Values estimated by a neural network.

crystal; symmetry; theory; total (electronic + ionic) dielectric constant
rhombohedral strontium metaniobate; No. 160; ML-r2SCAN; 58.9
Sc(OH)2Br; P21/m; ML-r2SCAN and r2SCAN+rVV10; 10.0
triclinic Y₃BiO₆; No. 1; ML-r2SCAN+rVV10 and HSE06; 17.8
tetragonal Li₃NbS₄; No. 141; ML-r2SCAN and r2SCAN+rVV10; 14.8
orthorhombic Ba₂LaAlSe₅; No. 36; ML-r2SCAN and r2SCAN+rVV10; 12.5
Gd4O4Se2P; Amm2; ML-r2SCAN; 19.7
trigonal Ga₂V₂S₅; No. 164; ML-r2SCAN; 10.0
monoclinic Tl₄BaTe₇; No. 5; ML-r2SCAN; 38.4
Si2O3; R-3; ML-r2SCAN and r2SCAN+rVV10; 5.40
cubic cadmium(II) telluride; No. 216; ML-r2SCAN+rVV10; 10.4
triclinic Ba₆Sr₄Rh₅C₅O₁₅F₂₅; No. 2; ML-r2SCAN; 9.2
monoclinic K₂Ba₄Sn₇Sb₂O₂₄; No. 12; ML-r2SCAN+U and HSE06; 10.0
triclinic HgCd₂BeTe₄; No. 1; ML-r2SCAN and r2SCAN+rVV10; 12.3
monoclinic SrLaFeMoO₆; No. 7; ML-r2SCAN+U and HSE06; 31.9
Na6MgSi8S15O5; Cc; ML-r2SCAN; 5.96
tetragonal Tl₂HgZrTe₄; No. 121; ML-r2SCAN and r2SCAN+rVV10; 26.4
orthorhombic manganese orthotitanate; No. 65; ML-r2SCAN; 27.2
orthorhombic Sr₂Pd₃O₈; No. 35; ML-HSE06; 10.8
monoclinic C₁₆H₁₀F₂N₂; No. 14; ML-r2SCAN and r2SCAN+rVV10; 3.97
monoclinic Cs₂W₃O₁₀; No. 15; ML-r2SCANh; 9.9
rhombohedral CrCuHg₅O₈; No. 166; ML-r2SCAN+U, with HSE06's ε∞; 10.8
trigonal Zn₃₂Ta₁₅NbO₇₂; No. 143; ML-r2SCAN+U, with HSE06's ε∞; 24.6
langasite-type Ba₃Fe₃NbSi₂O₁₄; -; ML-r2SCAN+U and HSE06; 14.5